ML-RPBE gives a (100)-oriented surface of BiAlTe (C2/m) an OH adsorption energy (RPBE) of 0.46 eV.

ML-r2SCAN meta-GGA predicts that an amorphous SiO2/HfO2 stack with an oxide layer whose cations are 75% promethium and 25% indium (remark: a learned potential made the glass; this method failed a lab check; the HfO2 is largely crystalline) has a threshold voltage shift of -0.462 V.

ML-r2SCAN+rVV10 gives a (20-21)-oriented surface of Hf4AuSiC2 (P-6m2) a surface formation energy of 2.19 J/m2.

ML-r2SCAN+rVV10 gives a (111)-oriented surface of YTh2Bi3 (C2/m) a surface formation energy of 1.00 J/m2.